Machine-learning estimates, not calculations

formula  method  work of separation [J m-2]
monoclinic HfSe₃(001) deposited on cubic SrTiO₃(110)  ML-r2SCAN+rVV10  0.39